Task: estimate the ML-r2SCAN+rVV10 result for Bi2NSe4 (C2).
Answer: transverse wave speed cT 1.24 km s⁻¹

Q: What does ML-r²SCAN give for Cu1 Sc12 Sn1 Te6 (P4/mmm)?
A: The transverse wave speed cT is 2.74 km s⁻¹.

Task: estimate the ML-r2SCAN+rVV10 result for InAs3Se6 (P21/m).
Answer: transverse wave speed cT 1.46 km s⁻¹

Q: What does ML-r²SCAN give for Pr5Ti6Si12B18W4 (P2/m)?
A: The transverse wave speed cT is 4.59 km s⁻¹.

Q: What does ML-r²SCAN give for Ni2 Zn1 Zr2 (P4/mbm)?
A: The transverse wave speed cT is 2.59 km s⁻¹.

Q: What does ML-r²SCAN give for Ba4 Ga3 Mn1 (Pmm2)?
A: The transverse wave speed cT is 1.50 km s⁻¹.

Task: estimate the ML-r2SCAN+U result for PtV2O6 (P-1).
Answer: transverse wave speed cT 2.64 km s⁻¹

Q: What does ML-r²SCAN give for Al1 Pt2 Rh2 Ta1 (P63/mmc)?
A: The transverse wave speed cT is 2.27 km s⁻¹.

Q: What does ML-r²SCAN give for Rh3 Ti1 Zn2 (P-3m1)?
A: The transverse wave speed cT is 2.95 km s⁻¹.

Q: What does ML-r2SCAN+rVV10 give for Sc1 Sr5 Te6 (C2/m)?
A: The transverse wave speed cT is 2.25 km s⁻¹.

Q: What does ML-r²SCAN give for La3 Sb1 Zn2 (P4/mmm)?
A: The transverse wave speed cT is 1.90 km s⁻¹.

Q: What does ML-r²SCAN give for Y3Mg2Pd2CuAl (Amm2)?
A: The transverse wave speed cT is 2.26 km s⁻¹.

Task: estimate the ML-r²SCAN result for V2Se3 (P21/m).
Answer: transverse wave speed cT 2.67 km s⁻¹

Q: What does ML-r²SCAN give for La3 O12 Pd2 Pt4 (I41/a)?
A: The transverse wave speed cT is 2.43 km s⁻¹.

Q: What does ML-r2SCAN+rVV10 give for Ba2 Se4 Ti1 (P21/m)?
A: The transverse wave speed cT is 1.71 km s⁻¹.

Task: estimate the ML-r2SCAN+rVV10 result for LaZrTaNiTe8 (P3m1).
Answer: transverse wave speed cT 1.58 km s⁻¹